Approximate values from a learned model for known or invented materials (not first-principles results)

When RbTlCdSe3 (Cmcm, no. 63) is calculated with ML-r²SCAN+rVV10 (remark: without LO-TO splitting), the top optical phonon is 206 cm-1.
When interstitial F in SrF2 (Cm) is calculated with ML-HSE06 (remark: further charges may be stable), the transition level above valence band (0/-1) is 1.74 eV.
When Pb2CdZn3W2O12 (I4_1/acd, no. 142) (at 300 kelvin) is calculated with ML-r²SCAN+U, the isotopically pure lattice thermal conductivity is 1.22 W/(m K).
We ran ML-r²SCAN on ThB2O5 (P3_121, no. 152) and found that its predicted band gap is 5.21 eV.
When Sr2MgZn (P4/mmm) is calculated with ML-r²SCAN, the plasma frequency is 4.55 eV.
When amorphous Al64Sc36 oxynitride with 21% N is calculated with ML-HSE06 (remark: a learned potential made the glass), the predicted gap with tail states is 4.16 eV.
We ran an ML model of the study of adsorption in HSE06+D4 (starting from r²SCAN's structures) on the (121) surface of Ba6Hf6Cr3Ga3Ir2 (Pm, no. 6) and found that its adsorption energy of F by HSE06+D4 is -3.04 eV.
When RbOH·3H2O (P2_1/c, no. 14) is calculated with ML-r²SCAN, the bulk modulus is 22.0 GPa.
We ran ML-r²SCAN+rVV10 on KHfTe8Pb6W2 (P3m1, no. 156) and found that its predicted band gap is 0.00 eV.
We ran ML-HSE06 on amorphous 31.6Al2O3-43.4SiO2-15.8MgO-9.2TiO2 (mol%) (remark: a learned potential made the glass) and found that its predicted gap with tail states is 4.62 eV.
We ran ML-r²SCAN+rVV10 on a NiSi2 (110) contact to monolayer HfSe2 and found that its unrelaxed work of separation is 0.36 J/m².
When Se on P's site in Li3Mg3AlP4 (F-43m) is calculated with ML-HSE06 (remark: further charges may be stable), the transition level above valence band (+1/0) is 2.16 eV.